{"formula": "NbCo2Ga/3C-SiC(100) Schottky junction", "xc": "ML-r²SCAN with HSE06 band edges", "remark": "this method failed a lab check", "electron Schottky barrier [eV]": 0.5}
{"formula": "CaBi2/Si(111) Schottky junction, with interfacial Sc", "xc": "ML-r²SCAN with HSE06 band edges", "remark": "this method failed a lab check", "electron Schottky barrier [eV]": 0.4}
{"formula": "Zr2Ga/In2AsP(001) Schottky junction", "xc": "ML-r²SCAN with HSE06 band edges", "remark": "this method failed a lab check", "electron Schottky barrier [eV]": -0.1}
{"formula": "Pd2As/Si(110) Schottky junction, with interfacial As", "xc": "ML-r²SCAN with HSE06 band edges", "remark": "this method failed a lab check", "electron Schottky barrier [eV]": 0.4}
{"formula": "Ta3Au/CdSe(000-1) Schottky junction", "xc": "ML-r²SCAN with HSE06 band edges", "remark": "this method failed a lab check", "electron Schottky barrier [eV]": 0.2}
{"formula": "YGa/SiGe(110) Schottky junction", "xc": "ML-r²SCAN with HSE06 band edges", "remark": "this method failed a lab check", "electron Schottky barrier [eV]": 0.6}
{"formula": "RuGa on CdZnTe2(110)", "xc": "ML-r²SCAN with HSE06 band edges", "remark": "this method failed a lab check", "electron Schottky barrier [eV]": 0.6}
{"formula": "AuPb2/SiGe(100) Schottky junction", "xc": "ML-r²SCAN with HSE06 band edges", "remark": "this method failed a lab check", "electron Schottky barrier [eV]": 0.8}